Machine-learning estimates, not calculations

| Crystal | Method | Remark | Result |
|---|---|---|---|
| Os(0001) in contact with Ga2O3(0001) (corundum structure) | ML-predicted r2SCAN+rVV10 | this method failed a lab check: a work of adhesion's change between two substrates | work of interfacial separation per unit area 1.36 J m⁻² |
| R-3c IrF3(10-11) with an I4/mmm MoSi2(001) overlayer | ML-predicted r2SCAN+rVV10 | this method failed a lab check: work of separation | interface separation energy 3.12 J m⁻² |
| Fm-3m NaBr(110) with an I4/mmm Bi2O2Te(103) overlayer | ML-predicted r2SCAN+rVV10 | - | interface separation energy 0.38 J m⁻² |
| P42/nmc HfO2(100) with a Pm-3m HoHg(110) overlayer | ML-predicted r2SCAN+rVV10 | this method failed a lab check: work of separation | interface separation energy 2.39 J m⁻² |
| Pnma GdAlO3(110) with a Pbcn Mo2C(010) overlayer | ML-predicted r2SCAN+rVV10 | this method failed a lab check: work of separation | interface separation energy 2.32 J m⁻² |
| P6/mmm YCu5(11-21) with an I4/mcm CoSn2(110) overlayer | ML-predicted r2SCAN+rVV10 | - | interface separation energy 2.51 J m⁻² |
| Nb(110) in contact with O-terminated PtCoO2(0001) (delafossite structure) | ML-predicted r2SCAN+rVV10 | this method has passed no lab check, and failed one on pairs that react | work of interfacial separation per unit area 5.03 J m⁻² |
| C2/m CuAl(11-2) on P6222 CrSi2(10-10) | ML-predicted r2SCAN+rVV10 | this method failed a lab check: work of separation | interface separation energy 3.39 J m⁻² |
| P-3m1 SrMg2N2(0001) with a Fd-3m TiW(100) [bcc (100)] overlayer | ML-predicted r2SCAN+rVV10 | this method failed a lab check: work of separation | interface separation energy 2.24 J m⁻² |
| P-421c Pd4Se(001) with a Fd-3m HfMo2(100) overlayer | ML-predicted r2SCAN+rVV10 | - | interface separation energy 5.55 J m⁻² |
| Hf(0001) in contact with SiO2(111) (α-cristobalite structure) | ML-predicted r2SCAN+rVV10 | this method failed a lab check: a work of adhesion's change between two substrates | work of interfacial separation per unit area 2.16 J m⁻² |
| P63/mmc Pm(0001) with a P21/m Ir4Si5(100) overlayer | ML-predicted r2SCAN+rVV10 | - | interface separation energy 3.48 J m⁻² |
| Pnnm FeP2(001) with a Cmcm ScGe(001) overlayer | ML-predicted r2SCAN+rVV10 | this method failed a lab check: work of separation | interface separation energy 2.69 J m⁻² |
| Cmce KO(010) with a C2/c Y2SiO5(10-1) overlayer | ML-predicted r2SCAN+rVV10 | - | interface separation energy 1.01 J m⁻² |
| Pnma Ni3B(010) with a R-3c Ti2O3(0001) overlayer | ML-predicted r2SCAN+rVV10 | - | interface separation energy 3.41 J m⁻² |
| Pm-3m SrHg(100) on P4132 Ta3Al2C(110) | ML-predicted r2SCAN+rVV10 | - | interface separation energy 2.34 J m⁻² |
| Fm-3m YH2(111) on R-3m Sr3V2O8(0001) | ML-predicted r2SCAN+rVV10 | this method failed a lab check: work of separation | interface separation energy 0.57 J m⁻² |
| Immm Ti3B4(001) on P42/mnm SnO2(101) | ML-predicted r2SCAN+rVV10 | this method failed a lab check: work of separation | interface separation energy 3.82 J m⁻² |
| Fm-3m Al(110) on P6/mmm YCu5(10-10) | ML-predicted r2SCAN+rVV10 | - | interface separation energy 2.54 J m⁻² |
| R-3m B6O(01-12) with a P63/mmc Tm(10-10) overlayer | ML-predicted r2SCAN+rVV10 | this method failed a lab check: work of separation | interface separation energy 4.11 J m⁻² |
| P63/mmc AuSn(0001) with a Ccce AuSn4(001) overlayer | ML-predicted r2SCAN+rVV10 | - | interface separation energy 1.67 J m⁻² |
| C2/m In2Ge2O7(110) with an I4/mmm Pr2O2Te(101) overlayer | ML-predicted r2SCAN+rVV10 | - | interface separation energy 1.17 J m⁻² |
| C2/m Ga4GeO8(001) with a P63/mmc Ti2AlC(0001) overlayer | ML-predicted r2SCAN+rVV10 | this method failed a lab check: work of separation | interface separation energy 4.26 J m⁻² |
| I41/amd TbVO4(110) with a P21/c Ba2TiO4(010) overlayer | ML-predicted r2SCAN+rVV10 | - | interface separation energy 1.07 J m⁻² |
| Cmcm YGe3(001) with a P63/mmc Mg(10-11) overlayer | ML-predicted r2SCAN+rVV10 | - | interface separation energy 1.57 J m⁻² |
| Fd-3m LaPt2(110) with a Fd-3m NdPt2(110) overlayer | ML-predicted r2SCAN+rVV10 | - | interface separation energy 3.54 J m⁻² |
| I41/a BaWO4(112) with a R-3c Al2O3(0001) overlayer | ML-predicted r2SCAN+rVV10 | - | interface separation energy 1.22 J m⁻² |
| P63/mmc Hf(0001) on F-43m GaSb(111)A | ML-predicted r2SCAN+rVV10 | this method failed a lab check: work of separation | interface separation energy 2.46 J m⁻² |
| P63/mmc Cd(10-10) on Fm-3m LaTe(100) | ML-predicted r2SCAN+rVV10 | - | interface separation energy 1.03 J m⁻² |
| P42/mnm RuO2(100) with a Pm-3m Fe4N(110) overlayer | ML-predicted r2SCAN+rVV10 | - | interface separation energy 3.9 J m⁻² |
| Pm-3m Pd3Sn(100) on P21/m HfTe3(001) | ML-predicted r2SCAN+rVV10 | - | interface separation energy 1.77 J m⁻² |
| Pna21 MgSiN2(100) with a Pnma Pt2Ge3(100) overlayer | ML-predicted r2SCAN+rVV10 | this method failed a lab check: work of separation | interface separation energy 1.92 J m⁻² |